Compound & Theory & Remark & Result \\
\hline
a-Si$_{0.46}$Ti$_{0.32}$Mg$_{0.22}$O$_{1.78}$ & ML-HSE06 hybrid DFT & a learned potential made the glass & estimated electronic band gap taking tail states into account 4.4 eV \\
a-Se$_{0.35}$S$_{0.34}$Ge$_{0.26}$Ga$_{0.05}$ & ML-HSE06 hybrid DFT & a learned potential made the glass & estimated E$_g$ excluding tail states 2.5 eV \\
glassy Si$_{27.9}$Al$_{10.9}$O$_{39.2}$N$_{22}$ & ML-HSE06 hybrid DFT & a learned potential made the glass & estimated electronic band gap taking tail states into account 4.6 eV \\
a-Te$_{0.51}$Si$_{0.25}$Ga$_{0.14}$Sb$_{0.1}$ & ML-HSE06 hybrid DFT & a learned potential made the glass & estimated E$_g$ excluding tail states 1.6 eV \\
a-Se$_{0.76}$Sb$_{0.13}$As$_{0.11}$ & ML-r2SCAN+D3 & a learned potential made the glass & estimated E$_g$ excluding tail states 1.3 eV \\
amorphous Te73Ge7Se20 & ML-HSE06 hybrid DFT & a learned potential made the glass & estimated E$_g$ excluding tail states 1.3 eV \\
a-Si$_{0.58}$La$_{0.28}$Al$_{0.14}$O$_{1.79}$ & ML-HSE06 hybrid DFT & a learned potential made the glass & estimated electronic band gap taking tail states into account 5.7 eV \\
a-Se$_{0.47}$Ge$_{0.38}$Te$_{0.15}$ & ML-r2SCAN+D3 & a learned potential made the glass & estimated E$_g$ excluding tail states 1.3 eV \\
amorphous Mg53Si47 oxynitride with 37% N & ML-r2SCAN meta-GGA & a learned potential made the glass & estimated electronic band gap taking tail states into account 3.1 eV \\
a-Ge$_{0.42}$Te$_{0.42}$S$_{0.16}$ & ML-r2SCAN+D3 & a learned potential made the glass & estimated E$_g$ excluding tail states 1.1 eV \\
amorphous Sb51Ti38Ta11 oxide & ML-r2SCAN meta-GGA & a learned potential made the glass & estimated electronic band gap taking tail states into account 2.8 eV \\
amorphous germanium lanthanum aluminum oxynitride (Ge$_{0.61}$La$_{0.31}$Al$_{0.08}$O$_{1.078}$N$_{0.484}$) & ML-r2SCAN meta-GGA & a learned potential made the glass & estimated electronic band gap taking tail states into account 3.0 eV \\
a-Sc$_{0.54}$Al$_{0.26}$Si$_{0.2}$O$_{1.6}$ & ML-HSE06 hybrid DFT & a learned potential made the glass & estimated electronic band gap taking tail states into account 5.4 eV \\
a-La$_{0.52}$Sc$_{0.34}$Si$_{0.14}$O$_{1.57}$ & ML-r2SCAN meta-GGA & a learned potential made the glass & estimated electronic band gap taking tail states into account 4.1 eV \\
amorphous Ge28Ga22S50 & ML-r2SCAN+D3 & a learned potential made the glass & estimated E$_g$ excluding tail states 1.8 eV \\
amorphous Sb87Mg13 oxynitride with 15% N & ML-r2SCAN meta-GGA & a learned potential made the glass & estimated electronic band gap taking tail states into account 2.2 eV \\